| Compound | Space group | Case | Theory | Remark | Result |
|---|---|---|---|---|---|
| rhombohedral RbLaS2(0001) on tetragonal HfO2(100) | - | - | ML-r2SCAN+rVV10 | this method failed a lab check | work of separation 0.36 J/m² |
| SrF$_2$(111) (fluorite structure) with a La(001) overlayer | - | - | ML-r2SCAN+rVV10 | this method failed a lab check | work of separation 0.61 J/m² |
| SiS$_2$ | P2$_1$/c | O$_{S}$ center, in the growth that favours it most | ML-r2SCAN with HSE06 band edges | further charges may be stable | formation energy with Fermi level in mid gap 0.53 eV |
| Hf$_2$GeC MAX phase | - | neutral Vac$_{Ge}$ center, Ge-rich | ML-r2SCAN | - | defect formation energy 2.10 eV |
| HfSn3H4Br4O4 | P2/c | - | ML-r2SCAN | - | static permittivity 19.6 |
| GaSb(111)A (F$\bar{4}$3m)/MnF$_2$(100) (P4$_2$/mnm), lattice match 2 | - | - | ML-r2SCAN+rVV10 | this method failed a lab check | work of separation 0.57 J/m² |
| Ba$_2$MnTe$_2$Cl$_2$ | P$\bar{4}$m2 | - | ML-r2SCAN+rVV10 | - | shear modulus 17.0 GPa |
| Au solute in Cu at 500 K | - | - | ML-r2SCAN | - | free energy of segregation to grain boundaries -0.33 eV |
| MoNiIrPt (001) surface | P2/m | - | ML-RPBE | - | adsorption energy of O by RPBE 0.61 eV |
| Ba2Ga2PtAu | P-6m2 | - | ML-r2SCAN | - | plasma frequency 4.14 eV |
| NiIrZn$_2$ | P4/mmm | - | ML-r2SCAN | - | plasma frequency 5.57 eV |
| Mg3Pd3Sb4 | I-43d | Mg on Pd's site | ML-r2SCAN with HSE06 band edges | further charges may be stable | transition level above valence band (+1/0) 0.55 eV |
| Ca$_3$AsCl$_3$ | Pm$\bar{3}$m | Pd$_{Cl}$ center, in the growth that favours it most | ML-r2SCAN+rVV10 with HSE06 band edges | further charges may be stable | formation energy with Fermi level in mid gap 1.55 eV |
| AgGaS$_2$(101) (I$\bar{4}$2d) grown on SrMg$_2$As$_2$(0001) (P$\bar{3}$m1) | - | - | ML-r2SCAN+rVV10 with HSE06 band edges | - | valence offset (film less substrate) -0.86 eV |
| LaO$_2$ | Pbcn | N$_{O}$ center | ML-HSE06 | further charges may be stable | transition level above valence band (0/-1) 2.71 eV |
| Ba$_3$V/a-HfSiO$_4$ stack | - | - | ML-r2SCAN | a learned potential made the glass; this method failed a lab check | effective work function 3.61 eV |
| Ti$_5$B$_6$ | Cmmm | - | ML-r2SCAN | - | plasma frequency 4.03 eV |
| glassy cobalt-aluminum-zirconium (76 at.% Co, 16 at.% Al and 8 at.% Zr) | - | - | ML-r2SCAN | a learned potential made the glass | density 7.65 g/cm³ |
| Nb$_3$Sb$_2$Te$_5$ | I$\bar{4}$3m | C$_{Te}$ center, in the growth that favours it most | ML-r2SCAN with HSE06 band edges | further charges may be stable | formation energy with Fermi level in mid gap 4.27 eV |
| Pb$_4$Mn$_3$HfO$_{12}$ | R$\bar{3}$m | - | ML-r2SCAN+U | - | hole mass 1.37 m_e |
| Nb$_{13.3}$Zr$_{12.1}$P$_{4.8}$O$_{69.7}$ glass | - | - | ML-r2SCAN+rVV10 | a learned potential made the glass | formation energy -3.08 eV/atom |
| C7H5RbOS | No. 2 | - | ML-r2SCAN+rVV10 | - | mean electron mass 4.7 m_e |
| NiBi2 on c-BN(110) | - | - | ML-r2SCAN with HSE06 band edges | this method failed a lab check | electron barrier 2.32 eV |
| gallium-germanium-tellurium glass (22 at.% Ga, 19 at.% Ge and 59 at.% Te) | - | - | ML-r2SCAN+D3 | a learned potential made the glass | formation energy -0.12 eV/atom |